# A fitted model's guesses for known or invented materials (not simulated directly)

At the ML-DFT (r2SCAN) level, Hg1 Pd2 Pt1 [R3̄m, No. 166] shows an ε″(633 nm) of 18.7.
At the ML-DFT (r2SCAN) level, Cu3 Mg2 Y3 [P6₃/mcm, No. 193] shows an ε″(633 nm) of 16.0.
At the ML-DFT (r2SCAN) level, Ag1 In1 Mg2 Pt2 Zr3 [Amm2, No. 38] shows an ε″(633 nm) of 26.5.
At the ML-DFT (r2SCAN) level, HfRu5Ga4 [P4/mmm] shows an ε″(633 nm) of 9.6.